| compound | method | unrelaxed work of separation [J/m²] |
|---|---|---|
| 1L SnS supported on 1T-TaS2 | ML-r2SCAN+rVV10 | 0.4 |
| 1L GeSe supported on Rh (111) | ML-r2SCAN+rVV10 | 2.4 |
| 1L MoTe2 supported on CoSi2 (110) | ML-r2SCAN+rVV10 | 0.8 |
| 1L α-In2Se3 (tetrahedral In down) supported on Co (10-10) | ML-r2SCAN+rVV10 | 3.0 |